Machine-learning estimates, not calculations

| crystal | functional | remark | W_sep [J/m2] |
|---|---|---|---|
| HfRu(110) covered by NbP(101) | ML-r²SCAN+rVV10 | - | 3.78 |
| Zr5Al3C(0001) covered by ScPt(111) | ML-r²SCAN+rVV10 | - | 4.08 |
| Zr3Te(100) covered by TaN(10-10) [P-6m2] | ML-r²SCAN+rVV10 | - | 2.55 |
| F-43m SiC(110) on Fm-3m Ar(111) | ML-r²SCAN+rVV10 | - | 0.2 |
| P4/mmm MnPt(101) on P6/mmm BaAg5(10-10) | ML-r²SCAN+rVV10 | - | 2.19 |
| BaAgSb(0001) covered by YNi2(111) | ML-r²SCAN+rVV10 | this method failed a lab check: work of separation | 1.62 |
| CaMg2Sb2(0001) covered by AuSn(10-11) | ML-r²SCAN+rVV10 | this method failed a lab check: work of separation | 1.23 |
| I4/mmm TiAl3(101) on P6/mmm FeSn(0001) | ML-r²SCAN+rVV10 | - | 3.41 |